Rough figures, taken from calculations and perturbed at random.

For reference, the approximate r²SCAN shift of the band offsets (Ge less Si) for interstitial O at the Ge/Si(001) interface (0.84×10¹⁴ atoms/cm²) (remark: a nearly equal site gives another shift) is about -0.02 eV.
Applied to the InAs/GaSb(001) heterostructure with an interfacial Ga atom replaced by Al (1.33×10¹⁴ atoms/cm²), approximate r²SCAN gives the shift of the band offsets (InAs less GaSb) as 0.0 eV.
We consider P in place of As at the interface of In0.5Al0.5As on In0.5Ga0.5As(001) (1.44×10¹⁴ per cm²), for which the approximate HSE shift of the band offsets (In0.5Al0.5As less In0.5Ga0.5As) is -0.01 eV.
Approximate HSE puts the shift of the band offsets (In0.25Ga0.75N less GaN) for a substitutional Al impurity (Ga or In site) at the In0.25Ga0.75N/GaN(0001) interface (2.85×10¹⁴ atoms/cm²) at about 0.0 eV.
We report the approximate r²SCAN shift of the band offsets (GaP less Si) for substitutional C on the Si site at the GaP/Si(001) interface (0.84×10¹⁴ atoms/cm²) as about 0.02 eV.
